Machine-learning estimates, not calculations

monoclinic HfO2 (space group P21/c), Fe on Hf's site next to Y on Hf's site by ML-estimated HSE06 => binding energy (positive if they attract) (Fe_Hf(+1) + Y_Hf(+1) → Fe_Hf–Y_Hf(+2)) 0.29 eV